ML-r2SCAN+rVV10 predicts that ScGaHfO$_5$ (Cc, No. 9) has an estimated VBM–CBM gap of 4.5 eV.
ML-r²SCAN gives the (211) face of In$_2$SiO$_3$ (P4$_2$/mnm, No. 136) an ionization potential of 4.6 eV.
ML-r²SCAN gives the (21$\bar{3}$0) face of Er$_2$Mg$_3$Sc$_4$Si$_6$ (P$\bar{6}$m2, No. 187) a vacuum work function of 3.6 eV.
ML-r²SCAN predicts that amorphous Si66Ta23La11 oxynitride with 52% N (remark: a learned potential made the glass) has an ε$_s$ of 12.
ML-r2SCAN+rVV10 with HSE06 band edges predicts that a Si-site vacancy in Si$_2$TeS$_3$ (P$\bar{1}$, No. 2) (in the growth environment that most promotes this defect) (remark: further charges may be stable) has a ΔH$_f$ (E$_F$ = E$_{VBM}$ + E$_g$/2) of 2.0 eV.
an ML model of a learned potential gives amorphous Si59Sc25La16 oxynitride with 36% N a density (d) of 3.7 g/cm3.
ML-r2SCAN with HSE06's shift predicts that amorphous aluminum silicon boron oxynitride (Al$_{0.62}$Si$_{0.21}$B$_{0.17}$O$_{0.871}$N$_{0.49}$) (remark: a learned potential made the glass; this method failed a lab check) has an estimated E$_{Tauc}$ of 5.1 eV.
ML-r2SCAN+rVV10 predicts that a-Ge$_{0.68}$Si$_{0.32}$ (remark: a learned potential made the glass) has an elastic modulus (E) of 91 GPa.
ML-r²SCAN gives Hf$_4$IrRu$_3$ (I4/mmm, No. 139) a bulk elastic modulus of 215 GPa.
ML-r2SCAN+rVV10 predicts that Ba$_2$W$_3$S$_9$ (P2$_1$2$_1$2$_1$, No. 19) has a formation enthalpy of -1.3 eV per atom.
ML-HSE06, on the structure from r2SCAN+U predicts that MgFeP$_2$O$_7$ (P$\bar{1}$, No. 2) has an electronic part of the relative permittivity (ε$_{el}$) of 2.8.
ML-r²SCAN gives Eu$_2$(SiN$_2$)Cl$_2$ (C2/m, No. 12) an electron effective mass of 0.7 m0.
ML-GGA-PBEsol gives Te$_{11}$Pd$_{21}$ (P4/mmm, No. 123) a shear modulus μ of 30 GPa.
ML-r2SCAN+rVV10 with HSE06 band edges gives LaInO$_3$(100) (orthorhombic perovskite type) with a Sb(0001) overlayer an n-type SBH of 1.5 eV.
ML-r2SCAN+rVV10 gives Y2Tc3Si (P63/mmc) a bulk elastic modulus of 165 GPa.
ML-r²SCAN predicts that Au and Ge on each other's sites in YAuGe (F-43m) (charge: 0) has a defect formation energy E$_{form}$ of a closely spaced antisite pair of 1.7 eV.
ML-r2SCAN+rVV10 predicts that In$_2$HfGeTe$_6$ (P$\bar{3}$, No. 147) has an electron effective mass of 0.4 m0.
ML-r2SCAN+rVV10 gives monolayer PtSe$_2$/Al(100) a work per unit area to rigidly separate the interface of 0.6 J/m2.
ML-r²SCAN gives the zinc–molybdenum anti-site defect pair in MnZnB$_2$Mo (P4/mbm, No. 127) (charge: 0) a defect formation energy E$_{form}$ of a closely spaced antisite pair of 2.4 eV.
ML-r²SCAN predicts that the (010) face of Sr$_3$Rh$_2$O$_7$ (Ccce, No. 68) has a vacuum work function of 2.7 eV.
ML-GW (G0W0@HSE06) gives CoRhF6 (P-1) an estimated VBM–CBM gap of 2.0 eV.
ML-r²SCAN predicts that In$_2$Rh$_4$GeAs$_3$ (C222$_1$, No. 20) has an unscreened plasma frequency of 2.8 eV.
an ML model of a dielectric-dependent hybrid + spin-orbit coupling gives the β-Al$_{0.5}$In$_{0.25}$Ga$_{1.25}$O$_3$/β-Al$_{0.75}$In$_{0.25}$GaO$_3$ heterojunction on β-Ga$_2$O$_3$(010) (remark: this method failed a lab check) a CBO (second layer − the first layer) of 0.3 eV.
ML-r2SCAN+rVV10 gives the (10-11) surface of Pu2O (R-3m) a vacuum work function of 2.9 eV.
ML-r2SCAN+rVV10 predicts that monolayer PtS$_2$/Ir(111) has a work per unit area to rigidly separate the interface of 1.8 J/m2.
ML-HSE06 predicts that C20H16Br2CuN8O2 (P-1) has an estimated VBM–CBM gap of 2.9 eV.
ML-r²SCAN gives BaCa$_3$La$_8$Ga$_4$Ni$_4$ (P4/mbm, No. 127) a formation enthalpy of -0.4 eV per atom.
ML-r2SCAN+rVV10 gives monolayer PtS2 on TaS2 a work per unit area to rigidly separate the interface of 0.3 J/m2.
ML-r2SCAN+rVV10 predicts that C$_{12}$H$_{28}$N$_4$O$_2$P$_2$ (P$\bar{1}$, No. 2) has an electron effective mass of 4 m0.
ML-r²SCAN predicts that the (302) surface of Rb2BSeO4F3 (P-1) has a surface energy of 0.2 J/m2.
an ML model of a learned potential predicts that amorphous Sb22As19S51Se8 has a density (d) of 3.8 g/cm3.
ML-r2SCAN+rVV10 with HSE06 band edges gives CaF$_2$(111) with a CuMnAs(001) overlayer (remark: this method failed a lab check) an n-type SBH of 3.1 eV.